Q: What does ML-r²SCAN give for Cr3Ag6Al2Si2 (I-43m)?
A: The estimated band gap is 0.00 eV.

Task: estimate the ML-r²SCAN result for Pt2BiSb (P-6m2).
Answer: estimated band gap 0.00 eV

Task: estimate the ML-r²SCAN result for C9H18CoN3OS2 (P-1).
Answer: estimated band gap 1.86 eV

Task: estimate the ML-r²SCAN result for SnTcO3 (Imma).
Answer: estimated band gap 0.72 eV